Machine-learning estimates for materials that may not exist.

compound; method; remark; interfacial work of separation [J m⁻²]
Pm-3m KHgF3(110) on Fm-3m GdSb(100); ML-r2SCAN+rVV10; this method failed a lab check; 1.92
rhombohedral RbSmSe2 (10-14) on a cubic Cu3TaTe4 (100) substrate; ML-r2SCAN+rVV10; this method failed a lab check; 0.76
orthorhombic FeP2 (101) on a cubic SrHg (110) substrate; ML-r2SCAN+rVV10; this method failed a lab check; 1.96
trigonal La2O3 (0001) on a monoclinic AlNbO4 (001) substrate; ML-r2SCAN+rVV10; this method failed a lab check; 1.39
cubic CsHgF3 (110) on a TiO2 (101) [P42/mnm] substrate; ML-r2SCAN+rVV10; this method failed a lab check; 1.35
I-42d AgAlTe2(101) on Fm-3m TaN(100); ML-r2SCAN+rVV10; this method failed a lab check; 0.97
cubic Pt (110) on a cubic ScPtSb (110) substrate; ML-r2SCAN+rVV10; this method failed a lab check; 3.64
Cc Cu2GeSe3(010) on I-42d CuGaS2(110); ML-r2SCAN+rVV10; this method failed a lab check; 1.21